crystal  space group  system  functional  remark  ionization potential (IP) [eV]
(101)-oriented monoclinic K₃Tm(PO₄)₂ surface  P2₁/m, no. 11  -  ML-DFT-r2SCAN  4f levels left out  4.82
(001)-oriented tetragonal CuGa₂SbTe₂ surface  I4̄m2, no. 119  -  ML-DFT-r2SCAN  -  4.80
Ca2Hg5Zn2S9  C2  (30-1) surface  ML-r²SCAN+rVV10  -  5.98
(001)-oriented monoclinic Sc₆VP₂O₁₂ surface  P2₁/c, no. 14  -  ML-r²SCAN+U+rVV10  -  4.25
(101)-oriented tetragonal BaBeI₄ surface  I4₁/a, no. 88  -  ML-DFT-r2SCAN  -  6.42
(100)-oriented cubic Sr₃ScPSe₃ surface  I4̄3m, no. 217  -  ML-r²SCAN+rVV10  -  4.31
(010)-oriented triclinic KGeO₂ surface  P1̄, no. 2  -  ML-r²SCAN+rVV10  -  3.83
(001)-oriented triclinic Ca₉Lu₃H₁₆WO₂₅ surface  P1̄, no. 2  -  ML-DFT-r2SCAN  -  3.22
(001)-oriented orthorhombic La₃CeO₄Cl₄ surface  Pmm2, no. 25  -  ML-r²SCAN+U  -  4.69
(010)-oriented monoclinic Ca₃Al₂N₄ surface  C2/c, no. 15  -  ML-DFT-r2SCAN  -  3.10
(110)-oriented tetragonal ZnZrN₂ surface  I4̄2d, no. 122  -  ML-DFT-r2SCAN  -  4.24
(110)-oriented orthorhombic Li₂MgMn₂O₆ surface  C222₁, no. 20  -  ML-DFT-r2SCAN  -  5.50
Gd2ThSiO4N2  Cmc21  (110) surface  ML-DFT-r2SCAN  -  4.13
(001)-oriented monoclinic Cr₂S₃ surface  P2₁/m, no. 11  -  ML-r²SCAN+rVV10  -  5.92
(001)-oriented orthorhombic At₃IBr₂ surface  Cmc2₁, no. 36  -  ML-DFT-r2SCAN  -  6.40
(010)-oriented monoclinic GaTi₂VO₈ surface  Pc, no. 7  -  ML-DFT-r2SCAN  -  7.86